Surrogate-model predictions

| Crystal | Functional | Remark | Work of separation (WoS) [J m⁻²] |
|---|---|---|---|
| YAg(100) (Pm3̄m)/Ta₂B(001) (I4/mcm) junction | ML-estimated r2SCAN+rVV10 | - | 3.4 |
| Ta₃AlC₂(0001) (P6₃/mmc)/Ge₂As₂Te₅(0001) (P3̄m1) junction | ML-estimated r2SCAN+rVV10 | this method failed a lab check: work of separation | 2 |
| I4/mmm In(001) on Pm-3m VTc(110) | ML-estimated r2SCAN+rVV10 | - | 2.9 |
| RbF(100) (Fm3̄m)/RbCl(110) (Fm3̄m) junction | ML-estimated r2SCAN+rVV10 | - | 0.2 |
| BeSiN₂(010) (Pna2₁)/Li₂ZrF₆(101̄0) (P3̄1m) junction | ML-estimated r2SCAN+rVV10 | - | 1.6 |
| Cmcm La3TaO7(110) on P-3m1 MgBr2(0001) | ML-estimated r2SCAN+rVV10 | - | 0.3 |
| P6/mmm YCo5(10-10) on Fm-3m NbN(100) | ML-estimated r2SCAN+rVV10 | - | 3.2 |
| P6/mmm LaZn5(11-21) on I41/amd Zr9S2(001) | ML-estimated r2SCAN+rVV10 | - | 2.8 |
| TaSi₂(101̄1) (P6₄22)/ZrSi(010) (Cmcm) junction | ML-estimated r2SCAN+rVV10 | - | 2.9 |
| MgAs₄(100) (P4₁2₁2)/Si₃Ge(110) (P4̄m2) [diamond structure (100)] junction | ML-estimated r2SCAN+rVV10 | - | 1.3 |
| R-3m Ti8C5(01-12) on Pnma MoO3(100) | ML-estimated r2SCAN+rVV10 | this method failed a lab check: work of separation | 2.7 |
| CoF₂(100) (P4₂/mnm)/ZnS(100) (F4̄3m) junction | ML-estimated r2SCAN+rVV10 | - | 1 |
| I-42m Cu2ZnGeS4(110) on Cmcm Gd3NbO7(100) | ML-estimated r2SCAN+rVV10 | - | 1.4 |
| ZrSe₃(101) (P2₁/m)/SrWO₄(001) (I4₁/a) junction | ML-estimated r2SCAN+rVV10 | - | 0.4 |
| CuGaSe₂(101) (I4̄2d)/KI(110) (Fm3̄m) junction | ML-estimated r2SCAN+rVV10 | - | 0.3 |
| GaSb(110) (F4̄3m)/GeO₂(101̄1) (P3₁21) junction | ML-estimated r2SCAN+rVV10 | - | 0.8 |
| V₃S(101) (I4̄2m)/Os(101̄0) (P6₃/mmc) junction | ML-estimated r2SCAN+rVV10 | - | 5 |
| FeNi₃(111) (Pm3̄m)/Pm(0001) (P6₃/mmc) junction | ML-estimated r2SCAN+rVV10 | - | 3.4 |
| Pnnm Pd2B(110) on P-6m2 WC(10-10) | ML-estimated r2SCAN+rVV10 | - | 2.4 |
| R32 Ni3S2(10-11) on P42/mnm ZnF2(101) | ML-estimated r2SCAN+rVV10 | this method failed a lab check: work of separation | 0.5 |
| LaCu₂(0001) (P6/mmm)/Bi₂O₂Se(101) (I4/mmm) junction | ML-estimated r2SCAN+rVV10 | this method failed a lab check: work of separation | 2.2 |
| P-31c Ti6O(0001) on P-3c1 Mg4Ta2O9(0001) | ML-estimated r2SCAN+rVV10 | this method failed a lab check: work of separation | 2.4 |
| Ti₂GaC(101̄0) (P6₃/mmc)/KCl(110) (Fm3̄m) junction | ML-estimated r2SCAN+rVV10 | this method failed a lab check: work of separation | 0.4 |
| Fm-3m Co2FeSi(110) on R-3c AlF3(10-14) | ML-estimated r2SCAN+rVV10 | this method failed a lab check: work of separation | 0.5 |